ML-r2SCAN meta-GGA gives monoclinic Ag3GaCO5 (space group P2/c, #13) a predicted energy gap of 0.68 eV. ML-r2SCAN with HSE06 band edges predicts that the point defect V_Cu in tetragonal SrCu2O2 (space group I4_1/amd, #141) (remark: further charges may be stable) has an acceptor ionization energy (0/-) of 0.44 eV. ML-r2SCAN and r2SCAN+rVV10 predicts that orthorhombic ordered SrTe0.125Se0.75S0.125 (space group Aea2, #41) has an ε_∞ of 4.78. ML-r2SCAN meta-GGA predicts that tetragonal LaCuIn6 (space group P4/mmm, #123) has a plasma energy ħω_p of 4.06 eV.